# Approximate values from a learned model

Formula & Symmetry & Functional & Result \\
\hline
Ba2PdAl3Sn4 & P-4m2 & ML-r²SCAN & plasma frequency 4.09 eV \\
cubic BaS(100)/hexagonal MoS2(0001) interface & - & ML-r²SCAN+rVV10 with HSE06 band edges & valence offset (film less substrate) 0.36 eV \\
Bi in Pt at 750 K & - & ML-r²SCAN & free energy of segregation to grain boundaries -0.68 eV \\
TbInSiO5 & P2_1/c & ML-r²SCAN & formation energy -2.96 eV per atom \\